Predictions of a model fitted to DFT (not calculations)

Crystal; Theory; Remark; Density [g/cm³]
a-Te0.66Ga0.34; ML-r2SCAN+rVV10; a learned potential made the glass; 5.38
amorphous Si26.5Zr6.2B1.7O61N4.6; ML-r2SCAN+rVV10; a learned potential made the glass; 2.75
a-Co0.56Si0.25B0.19; ML-r2SCAN meta-GGA; a learned potential made the glass; 7.08
a-Si0.56Al0.38P0.06O1.84; ML-r2SCAN+rVV10; a learned potential made the glass; 2.42